Predictions of a model fitted to DFT for materials that may not exist (not simulated directly)

ML-DFT-r2SCAN run on PdCo2Ta (R-3m, #166) finished: lowest plasmon = 13.2 eV
ML-DFT-r2SCAN run on Zr3CTe (Pnma, #62) finished: interband ε2 (2 eV) = 16.5
ML-DFT-r2SCAN run on Rh4LaAs3 (P4/mmm, #123) finished: plasmonic quality −ε1/ε2 at 633 nm = 0.05
ML-DFT-r2SCAN run on Hf10Ge4As3 (I4/mmm, #139) finished: reflectance (450 nm) = 44.5 %
ML-r2SCAN+rVV10 run on Li2S (Fm-3m, #225) finished: vibrational free energy (100 K) = 55.3 meV/atom
ML-DFT-r2SCAN run on Ru2Ag8In5Hf5 (Fm-3m, #225) finished: sunlight absorbed by an opaque piece = 42.3 %
ML-r2SCAN+U run on PbMgCuF6 (P4_2nm, #102) finished: net magnetic moment = 0.002 μB per atom
ML-r2SCAN+U run on MoSi2O7 (Cc, #9) finished: electron mass (along c) = 4.4 m_e
ML-r2SCAN with HSE06 band edges run on Zn2BaAs2 (Pnma, #62), Al_Zn, in the growth that favours it most (remark: further charges may be stable) finished: formation energy with Fermi level at valence band top (charge 0) = 0.69 eV
ML-DFT-r2SCAN run on CoNiPd4 (Cmmm) finished: interband ε2 (0.75 eV) = 56
ML-DFT-r2SCAN run on RhNaGeO4 (Imma, #74) finished: r2SCAN gap without the coupling = 1.99 eV
ML-r2SCAN+U run on Cr4Zn4Ba4I7F21 (Pnc2, #30) finished: distance to the next conduction band of its spin = 0.02 eV